README: all listed values are machine-learned estimates of what the stated method would give and should not be cited as calculations or measurements. Some random noise has been added.

Evaluating the work of separation (relaxed separated slabs minus the joined interface, per unit area, with the impurity on its preferred side) for the Ag(111)/OsO2(101) (rutile type) interface with H at a dose of 2.0e14 cm^-2 (remark: this method has passed no lab check, and failed one on pairs that react) with surrogate r²SCAN+rVV10 gives about 1.15 J/m^2.
Surrogate DFT (r2SCAN) interfacial segregation energy (energy at the preferred interface site, taking the semiconductor interior as zero) for the N_Si substitutional defect at an interface site in the NbGe2/Si(001) stack (remark: an idealized interface): about -2.0 eV.
For the complex formed by silver at the germanium position and tin at the germanium position (Ag_Ge–Sn_Ge) in zinc-blende Si0.5Ge0.5 (atomically ordered alloy), we find the surrogate hybrid DFT (HSE06) binding energy E_b (neutral defects, > 0 is attractive) to be about 0.2 eV.
Within the surrogate hybrid DFT (HSE06) approximation, the sequential binding energy (energy with which the preformed neutral cluster holds one further neutral interstitial) for diamond-cubic Ge (No. 227) containing a single S interstitial attached to a single As4V defect takes the value 0.7 eV.
For reference, the surrogate DFT (r2SCAN) interfacial segregation energy for Ti3Au on Si(001) with an extra Cr atom between lattice sites at the interface (remark: an idealized interface) is about -2.5 eV.
Using surrogate hybrid DFT (HSE06), we find that the binding energy of the complex (positive = bound) for neutral defects for P on Ti's site next to interstitial Li in tetragonal SrTiO3 (I4/mcm) is 1.2 eV.
System: diamond-cubic germanium containing one C atom in an interstitial position attached to the NV cluster; functional: surrogate hybrid DFT (HSE06); trapping energy (energy released when the neutral cluster binds one more neutral interstitial): about 3.7 eV.
We consider an interface between EuSi2 and Si(110) containing Ge on the Si sublattice (remark: an idealized interface), for which the surrogate DFT (r2SCAN) energy of segregation (dopant at the optimal interface site minus dopant in the semiconductor) is -0.18 eV.
Based on surrogate hybrid DFT (HSE06), the complex binding energy (energy released on pairing) for neutral pair from neutral constituents for a defect pair of manganese replacing cadmium and hydrogen replacing tellurium in cubic CdTe is estimated at about 1.0 eV.
